Learned estimates of DFT results for known or invented materials.

Formula & Space group & System & Functional & Remark & Result \\
\hline
Pca21 Bi2MoO6(120) on P-62m SrP(10-10) & - & - & ML-r2SCAN+rVV10 with HSE06 band edges & - & valence-band offset (film minus the substrate) -2.7 eV \\
P63/mmc Cd(10-11) on P63/mmc InGaO3(0001) & - & - & ML-r2SCAN+rVV10 & this method failed a lab check & W$_{sep}$ 0.8 J m⁻² \\
ZrNbLaO$_x$ glass (Zr:Nb:La = 69:22:9) & - & - & ML-r2SCAN+rVV10 & a learned potential made the glass & per-atom formation energy -3.5 eV atom⁻¹ \\
ZrAlScLaO$_x$ glass (Zr:Al:Sc:La = 39:28:24:9) & - & - & ML-r2SCAN & a learned potential made the glass & low-frequency dielectric constant 19 \\
K$_6$Si$_{10}$O$_{23}$ & P-62m & - & ML-HSE06 & - & predicted E$_{gap}$ 6.0 eV \\
calcium platinum lead oxide (CaPt$_2$PbO$_6$) & Amm2 & - & ML-DD-r2SCANH with spin-orbit coupling & - & predicted E$_{gap}$ 1.8 eV \\
Sr$_6$GeN$_2$ & C2/m & interstitial N (N$_{i}$) diffusion, path: the easiest & ML-r2SCAN on a learned potential's paths & - & migration energy barrier 0.8 eV \\
cesium titanium oxide (Cs$_2$Ti$_6$O$_{13}$) & C2/m & - & ML-HSE06 & - & predicted E$_{gap}$ 4.5 eV \\